Compound & Space group & Case & Method & Remark & Transition level above valence band (+1/0) [eV] \\
\hline
tetragonal In2AsP & P-4m2 & Sn dopant on an In site & ML-hybrid DFT (HSE06) & further charges may be stable & 0.88 \\